Approximate values from a learned model for materials that may not exist (not first-principles results)

crystal & functional & mean electron mass [electron masses] \\
\hline
cubic strontium magnesium tungstate & ML-DFT (r2SCAN) & 1.23 \\